Crystal; Symmetry; Functional; Absorption coefficient at 589 nm from direct transitions [per μm]
potassium thallium sodium bromide K2TlNaBr6; P1, no. 1; ML-r2SCAN+rVV10 shifted to the HSE06 gap; 0.0